ML-r2SCAN predicts that Au4NiGa19Mg6 in C2/m has a reflectivity at 550 nm of 73.1 %.

ML-r2SCAN predicts that GaIr2BaP in I4mm has a reflectivity at 550 nm of 42.1 %.

ML-r2SCAN gives CoRuY in P4/nmm a reflectivity at 550 nm of 58.6 %.

ML-r2SCAN predicts that Cu2RuO4 in P-3m1 has a reflectivity at 550 nm of 28.4 %.

ML-r2SCAN predicts that TiZr11B5AsN9 in P63/mmc has a reflectivity at 550 nm of 51.5 %.

ML-r2SCAN gives Nb4BiHf in C2/m a reflectivity at 550 nm of 54.2 %.

ML-r2SCAN gives In12MgY4 in Im-3m a reflectivity at 550 nm of 68.4 %.

ML-r2SCAN gives In2NbSc in I4/mmm a reflectivity at 550 nm of 50.9 %.

ML-r2SCAN+rVV10 gives ZnNi2As2 in P-6m2 a reflectivity at 550 nm of 52.8 %.

ML-r2SCAN predicts that Ga4Zr5 in P63/mcm has a reflectivity at 550 nm of 49.4 %.

ML-r2SCAN+rVV10 gives Bi15Sn28Ta3Sb7 in R-3m a reflectivity at 550 nm of 72.7 %.

ML-r2SCAN gives Pt2Ni3Cu3Zn3Ti5 in F-43m a reflectivity at 550 nm of 55.0 %.